Machine-learning estimates, not calculations

| formula | method | remark | result |
|---|---|---|---|
| Mg(10-11) (P63/mmc)/K2Te(110) (Fm-3m) | surrogate r²SCAN+rVV10 | this method failed a lab check: work of separation | work of interfacial separation 0.53 J/m² |
| F-43m CdSe(110) on I-42m Cu2ZnSiTe4(103) | surrogate r²SCAN+rVV10 | - | work of interfacial separation 0.5 J/m² |
| Al5C3N(0001) (P63/mmc)/CuBS2(110) (I-42d) | surrogate r²SCAN+rVV10 | - | work of interfacial separation 0.46 J/m² |
| AlB2(10-12) (P6/mmm)/Mg3Sb2(10-11) (P-3m1) | surrogate r²SCAN+rVV10 | this method failed a lab check: work of separation | work of interfacial separation 0.89 J/m² |
| Rh(111) on HfSi(111) (FeB structure) | surrogate r²SCAN+rVV10 | this method has passed no lab check, and failed one on pairs that react | work of separation (WoS) 4.71 J/m² |
| LaH2(111) (Fm-3m)/Ag(100) (Fm-3m) | surrogate r²SCAN+rVV10 | - | work of interfacial separation 1.58 J/m² |
| Zr(0001)/Sc2Si2O7(110) stack | surrogate r²SCAN+rVV10 | this method failed a lab check: a work of adhesion's change between two substrates | work of separation (WoS) 1.62 J/m² |
| Au(111) (Fm-3m)/LaCuO2(11-20) (R-3m) | surrogate r²SCAN+rVV10 | this method failed a lab check: work of separation | work of interfacial separation 1 J/m² |
| Nb3Si2(110) (P4/mbm)/MoGe2(001) (Pnma) | surrogate r²SCAN+rVV10 | - | work of interfacial separation 4.34 J/m² |
| VH2(110) (Fm-3m)/CoF2(110) (P42/mnm) | surrogate r²SCAN+rVV10 | this method failed a lab check: work of separation | work of interfacial separation 1.43 J/m² |
| I4/mcm Nb5Si3(101) on P63/mmc Ti3Al(0001) | surrogate r²SCAN+rVV10 | - | work of interfacial separation 4.19 J/m² |
| Ir3Ge7(110) (Im-3m)/HfW2(110) (Fd-3m) | surrogate r²SCAN+rVV10 | - | work of interfacial separation 4.21 J/m² |
| Ce(001) on ZnAl2O4(001) (spinel structure) | surrogate r²SCAN+rVV10 | this method failed a lab check: a work of adhesion's change between two substrates | work of separation (WoS) 1.79 J/m² |
| W5Si3(100) (I4/mcm)/Ta4N5(001) (I4/m) | surrogate r²SCAN+rVV10 | - | work of interfacial separation 2.39 J/m² |
| Fm-3m Co2MnSn(100) on Fd-3m ZnAl2O4(110) | surrogate r²SCAN+rVV10 | this method failed a lab check: work of separation | work of interfacial separation 1.86 J/m² |
| I4/mmm ZrAl3(001) on P63/mmc YSF(10-10) | surrogate r²SCAN+rVV10 | this method failed a lab check: work of separation | work of interfacial separation 0.78 J/m² |